These calculated values have been blurred a little, so none is exact

approximate HSE06 predicts that the nearest-neighbour configuration of a single N atom replacing O and La substituting for Hf in baddeleyite-type HfO2 (remark: La_Hf–N_O(+4) may not be converged; the host may rearrange around La_Hf–N_O(+3); the host may rearrange around La_Hf–N_O(+4)) has a transition level above valence band (+4/+3) of 1.02 eV.

approximate HSE06 gives a vacancy left by a missing Al atom as a nearest neighbour of substitutional Zn on the Al site in wurtzite AlN (remark: Zn_Al–v_Al can rearrange into a lower defect) a E(0/-1) − E_VBM of 1.29 eV.

approximate HSE06 predicts that a single Mg atom replacing Si next to C occupying one O site in α-quartz SiO2 has a transition level for 0/-1 relative to the VBM of 4.96 eV.

approximate HSE06 gives Sn on Ga's site next to W on In's site in InGaZnO4 (space group P2/m) (an ordered alloy) (remark: Sn_Ga–W_In(+4) can rearrange into a lower defect; Sn_Ga–W_In(+4) may not be converged; Sn_Ga–W_In(+3) can rearrange into a lower defect) a +4/+3 ionization level above the VBM of 1.62 eV.